Q: What does ML-r2SCAN give for K$_2$Pd$_3$S$_4$ in Fmmm?
A: The predicted band-gap energy (incl. SOC) is 1.31 eV.

Q: What does ML-r2SCAN give for Zr$_3$Ir$_2$PdZn$_2$Al in P$\bar{4}$?
A: The predicted band-gap energy (incl. SOC) is 0.00 eV.

Task: estimate the ML-r2SCAN result for Rb$_7$LaRhTa$_7$O$_{24}$ in P1.
Answer: predicted band-gap energy (incl. SOC) 1.57 eV

Task: estimate the ML-HSE06 result for CaMg$_{14}$CoO$_{16}$ in P4/mmm.
Answer: predicted band-gap energy (incl. SOC) 4.66 eV

Task: estimate the ML-HSE06 result for KAgRh$_2$S$_4$ in P$\bar{3}$m1.
Answer: predicted band-gap energy (incl. SOC) 1.76 eV

Q: What does ML-r2SCAN give for K$_2$BiSi$_3$O$_9$ in R3?
A: The predicted band-gap energy (incl. SOC) is 0.64 eV.

Q: What does ML-GW (G0W0@r2SCAN) give for LaLu$_3$(BO$_3$)$_4$ in R32?
A: The predicted band-gap energy (incl. SOC) is 7.71 eV.

Task: estimate the ML-HSE06 result for ordered Zn$_{0.25}$Cd$_{0.75}$O in R$\bar{3}$m.
Answer: predicted band-gap energy (incl. SOC) 1.09 eV

Q: What does ML-r2SCAN give for BaLaAu$_{10}$ in Pmmm?
A: The predicted band-gap energy (incl. SOC) is 0.00 eV.

Q: What does ML-r2SCAN give for CrPd$_9$Si$_2$ in P4/mmm?
A: The predicted band-gap energy (incl. SOC) is 0.00 eV.

Task: estimate the ML-HSE06 result for Hg$_2$TeO$_4$ in C2/c.
Answer: predicted band-gap energy (incl. SOC) 2.55 eV

Q: What does ML-HSE06 give for Li$_6$RuN$_4$ in P4$_2$/nmc?
A: The predicted band-gap energy (incl. SOC) is 1.47 eV.

Q: What does ML-HSE06 give for Na18CaMg2Hf6Zr6N24 in P-3m1?
A: The predicted band-gap energy (incl. SOC) is 1.96 eV.

Q: What does ML-r2SCAN give for Sc$_6$ZrN$_7$ in C2/m?
A: The predicted band-gap energy (incl. SOC) is 0.00 eV.

Task: estimate the ML-r2SCAN result for Mg$_4$Ta$_3$V$_3$N$_2$ in Cmmm.
Answer: predicted band-gap energy (incl. SOC) 0.00 eV

Q: What does ML-HSE06 give for C$_{10}$H$_{10}$Ir$_4$O$_2$ in P$\bar{1}$?
A: The predicted band-gap energy (incl. SOC) is 1.35 eV.

Q: What does ML-r2SCANh give for Ca$_3$Mg$_{15}$Hg$_2$As$_{16}$ in Pmc2$_1$?
A: The predicted band-gap energy (incl. SOC) is 1.13 eV.

Task: estimate the ML-HSE06 result for RbTaAt$_6$ in P$\bar{3}$m1.
Answer: predicted band-gap energy (incl. SOC) 0.65 eV

Q: What does ML-HSE06 give for Ca4ZrO6 in R-3c?
A: The predicted band-gap energy (incl. SOC) is 5.51 eV.

Task: estimate the ML-r2SCAN+rVV10 result for NdAlBi$_2$ in P3 (remark: 4f levels left out).
Answer: predicted band-gap energy (incl. SOC) 0.00 eV

Task: estimate the ML-HSE06 result for Mn$_2$SnO$_6$ in P$\bar{3}$1m.
Answer: predicted band-gap energy (incl. SOC) 3.03 eV

Task: estimate the ML-HSE06 result for C$_{15}$H$_{13}$NO$_7$F in P$\bar{1}$.
Answer: predicted band-gap energy (incl. SOC) 3.45 eV

Q: What does ML-HSE06 give for Na$_5$NbO$_4$F$_2$ in Amm2?
A: The predicted band-gap energy (incl. SOC) is 5.73 eV.

Task: estimate the ML-r2SCAN result for Y$_{12}$Ni$_6$Cd in Im$\bar{3}$.
Answer: predicted band-gap energy (incl. SOC) 0.00 eV

Task: estimate the ML-HSE06 result for Ca$_3$MnP$_8$Pd$_4$O$_{28}$ in Imma.
Answer: predicted band-gap energy (incl. SOC) 1.70 eV

Q: What does ML-r2SCAN+U give for K$_3$TlMn$_2$Cl$_9$ in P$\bar{3}$m1?
A: The predicted band-gap energy (incl. SOC) is 0.02 eV.

Q: What does ML-HSE06 give for GeS$_2$ (germanium(IV) sulfide) in P6$_3$mc?
A: The predicted band-gap energy (incl. SOC) is 1.46 eV.

Q: What does ML-GW (G0W0@r2SCAN) give for Sr$_2$GeSiSb$_4$ in I$\bar{4}$?
A: The predicted band-gap energy (incl. SOC) is 0.60 eV.

Task: estimate the ML-r2SCAN result for YSnF$_7$ in P2$_1$/c.
Answer: predicted band-gap energy (incl. SOC) 6.22 eV

Q: What does ML-HSE06 give for Sr4PbTe5 in R-3m?
A: The predicted band-gap energy (incl. SOC) is 1.85 eV.

Q: What does ML-HSE06 give for CsYSiSe4 in P21/m?
A: The predicted band-gap energy (incl. SOC) is 2.82 eV.

Task: estimate the ML-r2SCAN result for LaCu4Al in Cmmm.
Answer: predicted band-gap energy (incl. SOC) 0.00 eV